crystal	theory	remark	electron barrier [eV]
4H-SiC with an a-Hf0.6Fe0.4O1.8 overlayer	ML-r²SCAN with hybrid band edges	a learned potential made the glass; this method failed a lab check	0.40
1L-MoS2 with an a-Sc0.6Si0.4O1.46P0.16 overlayer	ML-r²SCAN with hybrid band edges	a learned potential made the glass; this method failed a lab check	2.74
4H-SiC with an a-Dy0.8Si0.2O1.6 overlayer	ML-r²SCAN with hybrid band edges	a learned potential made the glass; this method failed a lab check; 4f levels left out	0.64
1L-MoTe2 with an a-Sc2Ge2O7 overlayer	ML-r²SCAN with hybrid band edges	a learned potential made the glass; this method failed a lab check	1.00
InGaAs2 with an a-BaZrO3 overlayer	ML-r²SCAN with hybrid band edges	a learned potential made the glass; this method failed a lab check	2.56
1L-WS2 with an a-Ti0.6Hf0.4O2 overlayer	ML-r²SCAN with hybrid band edges	a learned potential made the glass; this method failed a lab check	0.50
4H-SiC with an a-Ga0.8Sc0.2O1.09N0.27 overlayer	ML-r²SCAN with hybrid band edges	a learned potential made the glass; this method failed a lab check	-0.78
SiGe3 with an a-TiO1.71N0.19 overlayer	ML-r²SCAN with hybrid band edges	a learned potential made the glass; this method failed a lab check	0.56
amorphous Ta2Zr2O9 on monolayer WS2	ML-r²SCAN with hybrid band edges	a learned potential made the glass; this method failed a lab check	0.97
Ge7Sn with an a-B0.9As0.1O1.6 overlayer	ML-r²SCAN with hybrid band edges	a learned potential made the glass; this method failed a lab check	4.46
GaN with an a-B2Mg2O5 overlayer	ML-r²SCAN with hybrid band edges	a learned potential made the glass; this method failed a lab check	3.07
amorphous SnSiO4 on SiGe	ML-r²SCAN with hybrid band edges	a learned potential made the glass; this method failed a lab check	0.31
GaN with an a-Ca0.8Al0.2O1.1 overlayer	ML-r²SCAN with hybrid band edges	a learned potential made the glass; this method failed a lab check	1.38
4H-SiC with an a-Al0.9Mg0.1O0.88N0.38 overlayer	ML-r²SCAN with hybrid band edges	a learned potential made the glass; this method failed a lab check	0.50
GaN with an a-LuTmO3 overlayer	ML-r²SCAN with hybrid band edges	a learned potential made the glass; this method failed a lab check; 4f levels left out	1.34
Si with an a-Mg0.6V0.4O1.6 overlayer	ML-r²SCAN with hybrid band edges	a learned potential made the glass; this method failed a lab check	0.63
Si with an a-Hf0.8Tm0.2O1.9 overlayer	ML-r²SCAN with hybrid band edges, after melting in r²SCAN	this method failed a lab check; 4f levels left out	1.58
4H-SiC with an a-Al0.9Ca0.1O1.45 overlayer	ML-r²SCAN with hybrid band edges	a learned potential made the glass; this method failed a lab check	0.91
1L-WS2 with an a-Si0.6Al0.4O1.1N0.47 overlayer	ML-r²SCAN with hybrid band edges	a learned potential made the glass; this method failed a lab check	2.01
amorphous B2O3 on monolayer WSe2	ML-r²SCAN with hybrid band edges	a learned potential made the glass; this method failed a lab check	2.89
InP with an a-Ga2Ti2O7 overlayer	ML-r²SCAN with hybrid band edges	a learned potential made the glass; this method failed a lab check	1.59
4H-SiC with an a-Ta0.6Pr0.4O2.1 overlayer	ML-r²SCAN with hybrid band edges	a learned potential made the glass; this method failed a lab check; 4f levels left out	0.35
4H-SiC with an a-Y0.7Ge0.3O1.65 overlayer	ML-r²SCAN with hybrid band edges	a learned potential made the glass; this method failed a lab check	0.24
amorphous Ba0.8Ta0.2O1.11P0.12 on GaN	ML-r²SCAN with hybrid band edges	a learned potential made the glass; this method failed a lab check	1.12
amorphous NbScO4 on 4H-SiC	ML-r²SCAN with hybrid band edges	a learned potential made the glass; this method failed a lab check	-0.12
4H-SiC with an a-Nb0.8Pr0.2O2.3 overlayer	ML-r²SCAN with hybrid band edges	a learned potential made the glass; this method failed a lab check; 4f levels left out	-0.17
1L-MoS2 with an a-Al0.8Nb0.2O1.7 overlayer	ML-r²SCAN with hybrid band edges	a learned potential made the glass; this method failed a lab check	1.55
InGaAs2 with an a-Ta0.7Sr0.3O2.05 overlayer	ML-r²SCAN with hybrid band edges	a learned potential made the glass; this method failed a lab check	2.48
GaN with an a-Sc0.7Bi0.3O0.91N0.39 overlayer	ML-r²SCAN with hybrid band edges	a learned potential made the glass; this method failed a lab check	0.55
GaN with an a-Al0.9Ta0.1O1.6 overlayer	ML-r²SCAN with hybrid band edges	a learned potential made the glass; this method failed a lab check	2.61
4H-SiC with an a-Be0.8Y0.2O1.1 overlayer	ML-r²SCAN with hybrid band edges	a learned potential made the glass; this method failed a lab check	1.41
4H-SiC with an a-Sm0.7Si0.3O1.65 overlayer	ML-r²SCAN with hybrid band edges	a learned potential made the glass; this method failed a lab check; 4f levels left out	0.95